Approximate values: calculated results with some random noise added.

What does approximate r²SCAN+rVV10 with HSE06 band edges give for the barrier height for holes going from Mo0.25W0.75Te2 to PtTe2 of the 2D heterostructure PtTe2/MoxW1−xTe2 (x = 0.25) (remark: this method failed a lab check: barrier for holes)? -0.02 eV.
The short answer is that the approximate HSE06 with spin–orbit coupling change in electron barrier height (ΔΦB,n) for substitutional P on Si site 1 (2 Ge and 2 Si neighbors) in layer 3 of the a-Ti0.50(Si,Ge)0.50/Si0.5Ge0.5 interface (sample 12) is -0.7 eV.
Within approximate HSE06, the binding energy Eb for neutral pair from neutral constituents (> 0 is attractive) for Zr on the Al site adjacent to C on the O site (ZrAl–CO) in alpha-Al2O3 comes to 3.32 eV.
For the E_seg relative to the bulk of In_Si at the a-Ti0.50Si0.50/Si contact (plane 3, site 1, 4 Si neighbours, sample 11), approximate r²SCAN (VASP, unrelaxed, k points: 4, spin orbit: False) yields -0.6 eV.
Approximate HSE06 predicts the binding energy Eb for Mn_Ga^{+1} + P_N^{0} → (Mn_Ga-P_N)^{+1} (> 0 is attractive) for P on the N site adjacent to Mn on the Ga site (PN–MnGa) in wurtzite GaN to be 0.8 eV.
Going by approximate HSE06, the metastable Ec − ε(−1/0) for Sc on Hf's site next to interstitial H in HfZrO4 (Pc, an ordered alloy) should be 0.1 eV.
If approximate r²SCAN is used for S diffusing interstitially in rhombohedral LiTaO3 (R3c, No. 161, doubly negative) (remark: In r2SCAN a form with the displaced host atom further from the guest, or the host further rearranged, lies up to 0.3 eV below the lowest compact form; The lowest form's or the saddle's largest moves, in the smaller cell and then in HSE06, add up to over 0.8 Å, so HSE06's value is less sure), the resulting migration barrier along [1 -1 -1] is about 0.65 eV.
